Estimates from a network trained on simulations.

We ran ML-r2SCAN+rVV10 on Ba$_5$V$_4$Ga$_6$Pt$_2$O$_{28}$ (P$\bar{1}$, triclinic) (remark: without LO-TO splitting) and found that its highest optical phonon frequency at Γ is 929 cm⁻¹. We ran ML-DFT (r2SCAN) on Co5Ni (Fmmm) (remark: without LO-TO splitting) and found that its highest optical phonon frequency at Γ is 292 cm⁻¹. We ran ML-r2SCAN+U on MgCuNiF6 (C2) (remark: without LO-TO splitting) and found that its highest optical phonon frequency at Γ is 528 cm⁻¹. We ran ML-r2SCAN+rVV10 on CuAs$_2$F$_{12}$ (C2/c, monoclinic) (remark: without LO-TO splitting) and found that its highest optical phonon frequency at Γ is 775 cm⁻¹. When Ca$_{15}$PoS$_{14}$ (P$\bar{3}$m1, trigonal) is calculated with ML-r2SCAN+rVV10 (remark: without LO-TO splitting), the highest optical phonon frequency at Γ is 331 cm⁻¹. When AlAgTeS (P$\bar{4}$m2, tetragonal) is calculated with ML-r2SCAN+rVV10 (remark: without LO-TO splitting), the highest optical phonon frequency at Γ is 423 cm⁻¹. When Zr$_3$PbSn$_4$O$_{12}$ (R3m, rhombohedral) is calculated with ML-hybrid DFT (HSE06) (remark: without LO-TO splitting), the highest optical phonon frequency at Γ is 760 cm⁻¹. We ran ML-r2SCAN+U on Cr$_2$FeCoO$_6$ (P2$_1$/m, monoclinic) (remark: without LO-TO splitting) and found that its highest optical phonon frequency at Γ is 705 cm⁻¹. We ran ML-PBE0 on CaZn$_2$GeO$_5$ (Immm, orthorhombic) (remark: without LO-TO splitting) and found that its highest optical phonon frequency at Γ is 776 cm⁻¹. We ran ML-DFT (r2SCAN) on Rb$_2$Mn$_3$TlSb$_9$S$_{18}$ (P31c, trigonal) (remark: without LO-TO splitting) and found that its highest optical phonon frequency at Γ is 342 cm⁻¹. When AlRuVO$_5$ (Cc, monoclinic) is calculated with ML-r2SCAN+U (remark: without LO-TO splitting), the highest optical phonon frequency at Γ is 780 cm⁻¹. We ran ML-DFT (r2SCAN) on YMg$_{14}$Si (Amm2, orthorhombic) (remark: without LO-TO splitting) and found that its highest optical phonon frequency at Γ is 321 cm⁻¹. We ran ML-r2SCAN+rVV10 on Bi$_3$SbSe$_2$O (R3, rhombohedral) (remark: without LO-TO splitting) and found that its highest optical phonon frequency at Γ is 383 cm⁻¹. We ran ML-r2SCAN+U on Cu2PtGeO4 (P2/m) (remark: without LO-TO splitting) and found that its highest optical phonon frequency at Γ is 745 cm⁻¹. When Ag$_2$Zn$_2$SeO$_6$ (P2$_1$, monoclinic) is calculated with ML-DFT (r2SCAN) (remark: without LO-TO splitting), the highest optical phonon frequency at Γ is 728 cm⁻¹. When LaNi$_2$Ga$_5$ (Immm, orthorhombic) is calculated with ML-DFT (r2SCAN) (remark: without LO-TO splitting), the highest optical phonon frequency at Γ is 284 cm⁻¹. When Zr$_6$CrNi$_{15}$MoRh$_7$ (P4/mmm, tetragonal) is calculated with ML-DFT (r2SCAN) (remark: without LO-TO splitting), the highest optical phonon frequency at Γ is 274 cm⁻¹. When Mg3Mn2Sn8 (Cmce) is calculated with ML-r2SCAN+U (remark: without LO-TO splitting), the highest optical phonon frequency at Γ is 229 cm⁻¹. When iridium sesquisulfide (Ir$_2$S$_3$) (R$\bar{3}$c, rhombohedral) is calculated with ML-DFT (r2SCAN) (remark: without LO-TO splitting), the highest optical phonon frequency at Γ is 446 cm⁻¹. When Cs$_2$LiAsO$_4$ (Cmc2$_1$, orthorhombic) is calculated with ML-hybrid DFT (HSE06) (remark: without LO-TO splitting), the highest optical phonon frequency at Γ is 853 cm⁻¹. We ran ML-DFT (r2SCAN) on Ba$_2$Pt$_3$ (Cmce, orthorhombic) (remark: without LO-TO splitting) and found that its highest optical phonon frequency at Γ is 162 cm⁻¹. We ran ML-DFT (r2SCAN) on Pb4O5 (P42/nmc) (remark: without LO-TO splitting) and found that its highest optical phonon frequency at Γ is 569 cm⁻¹. When MgAl(SO$_4$)F (P$\bar{1}$, triclinic) is calculated with ML-r2SCAN+U (remark: without LO-TO splitting), the highest optical phonon frequency at Γ is 1063 cm⁻¹. When ScInAlN$_3$ (Cc, monoclinic) is calculated with ML-DFT (r2SCAN) (remark: without LO-TO splitting), the highest optical phonon frequency at Γ is 713 cm⁻¹. When Mg$_{27}$Te$_{16}$Se$_7$S$_4$ (F$\bar{4}$3m, cubic) is calculated with ML-r2SCAN+rVV10 (remark: without LO-TO splitting), the highest optical phonon frequency at Γ is 350 cm⁻¹. When monoclinic NdCo3O6 (C2/m, no. 12) is calculated with ML-r2SCAN+U (remark: without LO-TO splitting), the highest optical phonon frequency at Γ is 668 cm⁻¹. When lithium metavanadate (LiVO$_3$) (R3c, rhombohedral) is calculated with ML-DFT (r2SCAN) (remark: without LO-TO splitting), the highest optical phonon frequency at Γ is 924 cm⁻¹. We ran ML-r2SCAN+U+rVV10 on AlCoCuF$_8$ (P$\bar{1}$, triclinic) (remark: without LO-TO splitting) and found that its highest optical phonon frequency at Γ is 678 cm⁻¹. When hexagonal PrAg3(TiN)6·3H2O (P6_3/mcm) is calculated with ML-r2SCAN+rVV10 (remark: without LO-TO splitting), the highest optical phonon frequency at Γ is 2170 cm⁻¹. We ran ML-r2SCAN+U on NiSb$_2$F$_8$ (C2/c, monoclinic) (remark: without LO-TO splitting) and found that its highest optical phonon frequency at Γ is 595 cm⁻¹. When Fe$_7$As$_{17}$ (R3m, rhombohedral) is calculated with ML-r2SCAN+rVV10 (remark: without LO-TO splitting), the highest optical phonon frequency at Γ is 328 cm⁻¹. When CsAgP$_2$O$_6$ (P2$_1$/c, monoclinic) is calculated with ML-DFT (r2SCAN) (remark: without LO-TO splitting), the highest optical phonon frequency at Γ is 1263 cm⁻¹.